Neural-network predictions for real and hypothetical materials:

crystal; space group; method; result
CsRbAlGe2(310) surface; C2/m, no. 12; ML-r2SCAN+rVV10; ionisation energy 2.30 eV
Ba3Pt7Cu2(01-18) surface; R-3m, no. 166; ML-r2SCAN meta-GGA; γ_surf 1.11 J/m²